Provenance: each value below was estimated by a machine-learned model emulating the named method, and none was calculated or measured. Some random noise has been added.

In the ML-predicted hybrid DFT (HSE06) description of a missing Mg atom paired with an interstitial Fe atom (v_Mg–Fe_i) in MgO, the binding energy of the complex (energy cost of separating the pair) for neutral defects is about 10.3 eV.
The ML-predicted hybrid DFT (HSE06) result for the pair binding strength (energy by which the neutral pair lies below its separate neutral constituents) of the tin-on-Te substitution with one zirconium atom adsorbed on the sheet as its nearest neighbour in ML MoTe2 is -0.3 eV.
For the segregation energy of one sulfur atom in an interstitial position at the junction of Cd and Si(111) (remark: an idealized interface), ML-predicted DFT (r2SCAN) yields about -3.2 eV.
For the first-neighbour pair formed by indium at a site normally held by Te and a single titanium adatom in ML MoTe2 (remark: all defects neutral), ML-predicted hybrid DFT (HSE06) gives the defect-pair binding energy as 1.4 eV.
The ML-predicted DFT (r2SCAN) functional places the minimum segregation energy (interface minus semiconductor interior, at the most favourable site) for magnesium on the Ge sublattice placed at the LaGe-on-Ge(110) interface (remark: an idealized interface) at about -1.9 eV.
